Task: estimate the ML-DFT (r2SCAN) result for tetragonal Au3BiCu6La3Sn2 (I4mm, tetragonal).
Answer: mean sound speed 1.9 km/s

Q: What does ML-DFT (r2SCAN) give for rhombohedral Ga2H3Ni7 (R-3m, rhombohedral)?
A: The mean sound speed is 3.2 km/s.

Task: estimate the ML-DFT (r2SCAN) result for hexagonal BaCoNaS2 (P-6c2, hexagonal).
Answer: mean sound speed 2.7 km/s

Q: What does ML-r2SCAN+U give for monoclinic BiCr3GaO11Tc (C2/c, monoclinic)?
A: The mean sound speed is 4.3 km/s.